Estimates, from a fitted model

Columns: ML-estimated Young's modulus [GPa]; ML-estimated melting point [K]; ML-estimated average atomic volume [Å^3]
Ti0.02Mo0.98C: 531, 2888, 10.35
Ta7Li2H27N9: 63, 763, 8.84
Nb4.79Co8.21: 262, 1657, 13.09
Zn3La2Si4O14: 114, 1658, 12.60
CaIr0.23Pt0.77O3: 163, 1659, 11.47
Nb0.5Ta0.5C0.994: 493, 3810, 10.97
NbYb3O7: 197, 2368, 12.65
AuSi2: 129, 1078, 17.73